Estimates for ideal, clean interfaces

{"compound": "Fdd2 Sr3P4(010) on Fd-3m Si(110)", "method": "surrogate r²SCAN+rVV10", "work of separation [J/m²]": 1.34}
{"compound": "Nb3Ge (100) on a CaWO4 (001) substrate", "method": "surrogate r²SCAN+rVV10", "remark": "this method failed a lab check: work of separation", "work of separation [J/m²]": 1.79}
{"compound": "P213 CoSi(110) on Aea2 Si2CN4(100)", "method": "surrogate r²SCAN+rVV10", "remark": "this method failed a lab check: work of separation", "work of separation [J/m²]": 1.3}
{"compound": "Fm-3m AgBr(100) on I4/mmm La2O2Te(103)", "method": "surrogate r²SCAN+rVV10", "work of separation [J/m²]": 0.84}
{"compound": "TbHg (110) on a TiAl3 (001) substrate", "method": "surrogate r²SCAN+rVV10", "work of separation [J/m²]": 2.63}
{"compound": "Co2FeAl (110) on a KI (110) substrate", "method": "surrogate r²SCAN+rVV10", "remark": "this method failed a lab check: work of separation", "work of separation [J/m²]": 0.58}
{"compound": "CoSi (100) on a Sc3InN (110) substrate", "method": "surrogate r²SCAN+rVV10", "work of separation [J/m²]": 2.84}
{"compound": "NbSb2 (001) on an Ag2BaGeS4 (100) substrate", "method": "surrogate r²SCAN+rVV10", "remark": "this method failed a lab check: work of separation", "work of separation [J/m²]": 1.62}
{"compound": "YPt2 (110) on a BaSiO3 (001) substrate", "method": "surrogate r²SCAN+rVV10", "remark": "this method failed a lab check: work of separation", "work of separation [J/m²]": 0.92}
{"compound": "TaN (11-20) [P-62m] on a Ni3Se2 (10-11) substrate", "method": "surrogate r²SCAN+rVV10", "work of separation [J/m²]": 1.04}
{"compound": "SiTe2 (10-10) on a RhSi (100) substrate", "method": "surrogate r²SCAN+rVV10", "work of separation [J/m²]": 0.97}
{"compound": "cubic NbN (100) on an YNiBi (110) substrate", "method": "surrogate r²SCAN+rVV10", "remark": "this method failed a lab check: work of separation", "work of separation [J/m²]": 1.61}
{"compound": "Be (0001) on a Zr5Si3 (0001) substrate", "method": "surrogate r²SCAN+rVV10", "work of separation [J/m²]": 3.01}
{"compound": "PtSi (101) on an AgAuF4 (110) substrate", "method": "surrogate r²SCAN+rVV10", "remark": "this method failed a lab check: work of separation", "work of separation [J/m²]": 1.51}
{"compound": "R-3m PdCoO2(01-15) on P63/mmc Ti3SiC2(0001)", "method": "surrogate r²SCAN+rVV10", "work of separation [J/m²]": 5.12}
{"compound": "Fm-3m Th(100) on Fm-3m MgO(100)", "method": "surrogate r²SCAN+rVV10", "remark": "this method failed a lab check: work of separation", "work of separation [J/m²]": 0.7}
{"compound": "CaZn2As2 (10-11) on a MgCN2 (01-12) substrate", "method": "surrogate r²SCAN+rVV10", "work of separation [J/m²]": 0.43}
{"compound": "MoSi2 (101) on a SrWO4 (101) substrate", "method": "surrogate r²SCAN+rVV10", "remark": "this method failed a lab check: work of separation", "work of separation [J/m²]": 0.64}
{"compound": "V(110) on RuO2(110) (rutile structure)", "method": "surrogate r²SCAN+rVV10", "remark": "this method has passed no lab check, and failed one on pairs that react", "work of separation [J/m²]": 5.86}
{"compound": "AlB2-type YSi2 (11-20) on an α-W (110) substrate", "method": "surrogate r²SCAN+rVV10", "work of separation [J/m²]": 3.44}
{"compound": "Co2Al9 (001) on a BaO (100) substrate", "method": "surrogate r²SCAN+rVV10", "remark": "this method failed a lab check: work of separation", "work of separation [J/m²]": 1.4}
{"compound": "Tl (0001) on a Pt-ended PtCoO2 (0001) substrate", "method": "surrogate r²SCAN+rVV10", "remark": "this method has passed no lab check, and failed one on pairs that react", "work of separation [J/m²]": 3.24}
{"compound": "Pnma PdSi(111) on P63/mmc WSe2(0001)", "method": "surrogate r²SCAN+rVV10", "remark": "this method failed a lab check: work of separation", "work of separation [J/m²]": 0.67}
{"compound": "Ni (001) on a Bi2O3 (010) substrate", "method": "surrogate r²SCAN+rVV10", "remark": "this method failed a lab check: a work of adhesion's change between two substrates", "work of separation [J/m²]": 1.34}
{"compound": "YNi2 (111) on a SrS (100) substrate", "method": "surrogate r²SCAN+rVV10", "remark": "this method failed a lab check: work of separation", "work of separation [J/m²]": 1.26}
{"compound": "Sc3InN (110) on a Hf5Te4 (110) substrate", "method": "surrogate r²SCAN+rVV10", "work of separation [J/m²]": 1.33}
{"compound": "CoAl (110) on a SrO (110) substrate", "method": "surrogate r²SCAN+rVV10", "remark": "this method failed a lab check: a work of adhesion's change between two substrates", "work of separation [J/m²]": 1.34}
{"compound": "Sr2TiO4 (001) on a Xe (100) substrate", "method": "surrogate r²SCAN+rVV10", "work of separation [J/m²]": 0.18}
{"compound": "Cmcm HfSi2(010) on P21/c Sr2B2O5(001)", "method": "surrogate r²SCAN+rVV10", "remark": "this method failed a lab check: work of separation", "work of separation [J/m²]": 1.17}
{"compound": "cubic C (111) on a B (10-11) substrate", "method": "surrogate r²SCAN+rVV10", "work of separation [J/m²]": 5.36}
{"compound": "Ni (111) on a Ti-ended Ti2AlC (0001) substrate", "method": "surrogate r²SCAN+rVV10", "remark": "this method has passed no lab check, and failed one on pairs that react", "work of separation [J/m²]": 5.27}
{"compound": "NiPS3 (001) on an AgScO2 (0001) substrate", "method": "surrogate r²SCAN+rVV10", "work of separation [J/m²]": 0.96}